# Values estimated by a neural network

[ML-r²SCAN] TaZr₃ (Imm2): wavelength (dip in reflectance) = 629 nm
[ML-r²SCAN and HSE06] Y₂Cu(SeO₄)₂(TeO₃)₂ (P-1): highest polar longitudinal frequency = 996 cm-1
[ML-HSE] K2Mo3O10 (C2/c): reflectance below the gap = 0.072
[ML-r²SCAN] orthorhombic indium(III) molybdate: reflectance below the gap = 0.071